Neural-network predictions (not simulated directly)

Crystal & Symmetry & Method & Estimated band gap [eV] \\
\hline
YSc$_3$Se$_6$ & R$\bar{3}$ & ML-HSE06 & 2.3 \\
CdZnBe$_2$Te$_4$ & P1 & ML-HSE06 & 2.7 \\
Fe$_5$Cr$_5$Zn$_4$Al$_4$ & P2$_1$2$_1$2$_1$ & ML-HSE06 & 0.0 \\
MoBr$_6$ & Im$\bar{3}$m & ML-HSE06+D3 & 0.5 \\